Learned estimates of DFT results for real and hypothetical materials

According to ML-DFT-r2SCAN, La$_{3}$V$_{2}$Cu$_{2}$Si$_{4}$ in Immm has a ħω_p of 1.8 eV.

At the ML-DFT-r2SCAN level, Cr$_{4}$C$_{3}$N (0001) in R3m shows a specific surface energy of 3.1 J m-2.

According to ML-r2SCAN+rVV10, melt-quenched amorphous Si$_{0.7}$B$_{0.3}$O$_{1.61}$N$_{0.16}$ (remark: a learned potential made the glass) has a formation energy per atom of -2.6 eV per atom.

According to ML-DFT-HSE06, amorphous Al34Si31Mg23Ti12 oxide (remark: a learned potential made the glass) has a predicted bandgap with tail states of 4.6 eV.